Machine-learning estimates, not calculations

According to ML-estimated r2SCAN+rVV10, Imm2 copper germanium telluride (010) with a Cmcm YGe (010) overlayer has a separation work of 1.43 J m⁻².

At the ML-estimated r2SCAN+rVV10 level, F-43m TiPtSn(110) on R-3c LaAlO3(10-14) shows a separation work of 1.79 J m⁻².

At the ML-estimated r2SCAN+rVV10 level, R-3m barium orthovanadate (0001) with a R-3m diyttrium carbide (0001) overlayer (remark: this method failed a lab check: work of separation) shows a separation work of 0.6 J m⁻².

At the ML-estimated r2SCAN+rVV10 level, Fm-3m iridium (100) with a P6<sub>3</sub>/mmc nickel antimonide (10-10) overlayer shows a separation work of 2.88 J m⁻².

At the ML-estimated r2SCAN+rVV10 level, Fm-3m potassium iodide (110) with a Pna2<sub>1</sub> beryllium silicon nitride (010) overlayer shows a separation work of 0.43 J m⁻².

According to ML-estimated r2SCAN+rVV10, Pnnm PtGe2(110) on Fm-3m ErSb(100) has a separation work of 1.21 J m⁻².

According to ML-estimated r2SCAN+rVV10, P4<sub>2</sub>/mnm tin dioxide (110) with an I4/mcm titanium diantimonide (101) overlayer (remark: this method failed a lab check: work of separation) has a separation work of 1.48 J m⁻².

At the ML-estimated r2SCAN+rVV10 level, P6<sub>3</sub>/mmc technetium (0001) with an Im-3m tungsten (100) overlayer shows a separation work of 5.65 J m⁻².